Surrogate-model predictions

When orthorhombic RuB₂(001) on tetragonal InBi(102) is calculated with ML-estimated r2SCAN+rVV10, the separation work is 2.3 J/m^2.

When Fm-3m Na2O(111) on P63/m Si3N4(0001) is calculated with ML-estimated r2SCAN+rVV10, the separation work is 3.08 J/m^2.

When F-43m CdS(110) on P4/mmm K2PtCl4(001) is calculated with ML-estimated r2SCAN+rVV10, the separation work is 0.18 J/m^2.

When orthorhombic BaCu₂S₂(001) on monoclinic Y₂SiO₅(111̄) is calculated with ML-estimated r2SCAN+rVV10, the separation work is 1.32 J/m^2.

We ran ML-estimated r2SCAN+rVV10 on Ni(111) on orthorhombic perovskite-structured NaTaO₃(010) (remark: this method failed a lab check: a work of adhesion's change between two substrates) and found that its ideal work of separation (W_sep) is 0.8 J/m^2.

We ran ML-estimated r2SCAN+rVV10 on Pb(111) on In2O3(110) (bixbyite structure) (remark: this method failed a lab check: a work of adhesion's change between two substrates) and found that its ideal work of separation (W_sep) is 1.08 J/m^2.

When P42/mnm TaO2(110) on Pm-3m LuMg(110) is calculated with ML-estimated r2SCAN+rVV10, the separation work is 2.59 J/m^2.

We ran ML-estimated r2SCAN+rVV10 on tetragonal Co₂B(101) on cubic LaSn₃(100) and found that its separation work is 2.84 J/m^2.

When orthorhombic Ag₃Sn(100) on rosiaite-type PbSb₂O₆(112̄0) is calculated with ML-estimated r2SCAN+rVV10 (remark: this method failed a lab check: work of separation), the separation work is 1.13 J/m^2.

We ran ML-estimated r2SCAN+rVV10 on α-B₆O(0001) on cubic BN(111)B and found that its separation work is 4.36 J/m^2.

When cubic Laves phase NdPt₂(110) on tetragonal Cu₂S(100) is calculated with ML-estimated r2SCAN+rVV10 (remark: this method failed a lab check: work of separation), the separation work is 1.96 J/m^2.

We ran ML-estimated r2SCAN+rVV10 on tetragonal FePt(101) on cubic TiN(100) and found that its separation work is 2.01 J/m^2.